| Compound | Symmetry | System | Method | Remark | Result |
|---|---|---|---|---|---|
| TeAlSiOx glass (Te:Al:Si = 66:31:3) | - | - | ML-r2SCAN+rVV10 | a learned potential made the glass | Young's modulus 54 GPa |
| tetragonal Nb7ScGeC2 | I4/m, No. 87 | - | ML-PBEsol+SOC | - | phonon-limited resistivity at 300 K 72 μΩ cm |
| CuBi2PbO6 | R3c | - | ML-r2SCAN meta-GGA | - | hole mass 5 m_e |
| ML ZrSe2 on a TiN(100) electrode | - | - | ML-r2SCAN+rVV10 with HSE06 band edges | this method failed a lab check | electron barrier 0.2 eV |
| tetragonal ordered Si0.2Sn0.8O2(110) surface | P-421m, No. 113 | - | ML-r2SCAN+rVV10 | - | surface energy 1.4 J/m² |
| monoclinic Cd5AgCl12 | C2/m, No. 12 | - | ML-r2SCAN+rVV10 | - | hole mass 5 m_e |
| BaWTeO5F2 | P21/c | W on Te's site, in the growth that favours it most | ML-r2SCAN with HSE06 band edges | further charges may be stable | formation energy with Fermi level in mid gap 1.8 eV |
| monoclinic ordered Cs0.4Rb0.6AlSnSe4 | P21, No. 4 | - | ML-r2SCAN meta-GGA | - | estimated band gap 2.1 eV |
| hexagonal Ti6BAs2 | P-62m, No. 189 | - | ML-r2SCAN, quasi-harmonic to first order | - | mean linear thermal expansion at 300 K by r2SCAN 8 10⁻⁶/K |
| Zn3TeSe2 | F-43m | - | ML-GW (G0W0@HSE06) | - | estimated band gap 2.6 eV |
| triclinic NbTe2Cl2 | P-1, No. 2 | at 300 K | ML-r2SCAN+rVV10 | - | isotopically pure lattice thermal conductivity 4 W/(m K) |
| triclinic FeZr2F6 | P-1, No. 2 | - | ML-HSE06 hybrid DFT | - | estimated band gap 1.9 eV |